{"compound": "MnFe13NiGe3", "space_group": "Cc, no. 9", "system": "neutral V(Ni), at the Ni-rich extreme", "method": "ML-r2SCAN", "formation energy [eV]": 1.20}
{"compound": "ScSn5F4", "space_group": "P4/mmm, no. 123", "system": "neutral V(Sn), at the Sn-rich extreme", "method": "ML-r2SCAN", "formation energy [eV]": 0.01}
{"compound": "Tl2ZrTeO6", "space_group": "R3, no. 146", "system": "neutral V(O), at the O-rich extreme", "method": "ML-r2SCAN", "formation energy [eV]": 2.84}
{"compound": "CaZn3Mn3RuO12", "space_group": "R-3, no. 148", "system": "neutral V(O), at the O-rich extreme", "method": "ML-r2SCAN", "formation energy [eV]": 3.09}